Surrogate-model predictions

ML-predicted HSE06 predicts that a complex of a missing Si atom and a Co interstitial (v_Si–Co_i) in 4H-SiC (P6_3mc) (remark: shallow levels aren't counted) has a (-/0) CTL below the CBM of 1.31 eV.